Learned estimates of DFT results for real and hypothetical materials:

According to ML-r2SCAN+U, CrScIrO6 (chromium scandium iridium oxide) in P-31c (300 K) has a frequency below which phonons contribute 90% of κL of 169 cm⁻¹.
At the ML-r2SCAN level, K3ZrSc9Zn3PbO21 in P3 (300 K) shows a frequency below which phonons contribute 90% of κL of 252 cm⁻¹.
At the ML-r2SCAN+rVV10 level, Sc3Sb3MnSe8 in R-3m (at 300 K) shows a frequency below which phonons contribute 90% of κL of 127 cm⁻¹.
At the ML-r2SCAN+U level, MnPtF6 (manganese platinum fluoride) in R-3 (300 K) shows a frequency below which phonons contribute 90% of κL of 122 cm⁻¹.
At the ML-r2SCAN level, KTaSb2O6 in I4/mmm (300 K) shows a frequency below which phonons contribute 90% of κL of 297 cm⁻¹.
According to ML-r2SCAN+rVV10, Pd2SnS12 in P-1 (at 300 K) has a frequency below which phonons contribute 90% of κL of 124 cm⁻¹.
At the ML-r2SCAN level, ZnInSN in Cc (at 300 K) shows a frequency below which phonons contribute 90% of κL of 100 cm⁻¹.
At the ML-r2SCAN+U level, Cs2Ti5O11 (cesium titanium oxide) in C2/m (300 K) shows a frequency below which phonons contribute 90% of κL of 349 cm⁻¹.
At the ML-r2SCAN level, CuGeAsS in R3m (300 K) shows a frequency below which phonons contribute 90% of κL of 99 cm⁻¹.
According to ML-r2SCAN, CuInF5 (copper indium fluoride) in C2/c (300 K) has a frequency below which phonons contribute 90% of κL of 255 cm⁻¹.
According to ML-r2SCAN+rVV10, Ca5Bi2O2 (calcium bismuth oxide) in P4/mmm (300 K) has a frequency below which phonons contribute 90% of κL of 183 cm⁻¹.
At the ML-r2SCAN level, Ca2VAsO6 in C2/c (300 K) shows a frequency below which phonons contribute 90% of κL of 250 cm⁻¹.